Estimates, from a fitted model

ML-estimated atomic volume [Å³ per atom]
TmIn0.98Cu2Sb0.02 is 17.50
Rb4Pb3C4Cl4O4 is 23.2
InPdF5 is 14.31
CaSiTe2O is 26.6
La2O is 24.2
DyZnGe (P6/mmm) is 20.2
Si0.97Ge0.03 is 20.2
Rb3Li3Al2F12 (Ia-3d) is 13.68
TbGe2Zn2 is 18.76
ZrPd2Si is 15.72
CrRu is 13.07
Al2NiSiS6 is 19.30
Al2Lu2Na2O10Te is 11.25
Sr2NiGe2O7 is 14.71
GeW2C10Cl2O10 is 18.60
SrH10C3N2Cl2O is 10.65
Ba4PSbO is 33.4
Na6Al2C4SO16 (Fd-3) is 12.01
HoPt is 21.2
BAg4Si6O2F3 is 16.05
BaAl2Ti3N4O4 is 13.09
Er1.9Dy0.1MoSe3O12 (P-1) is 13.43
HoTiW (P63/mmc) is 20.7
Eu2Rh5P4 is 16.38
La3Pr2Cl3O6 is 18.15
Rb2MoH2N4O2 is 15.97
AgTe6Hf6 is 24.9
Na2CuAs is 21.1
NaPH3O4F is 10.71
Mo2.8Ru0.2Si is 14.51
K3AgC4Se4N4 is 23.2
Cs3W2O9 (P63/m) is 20.8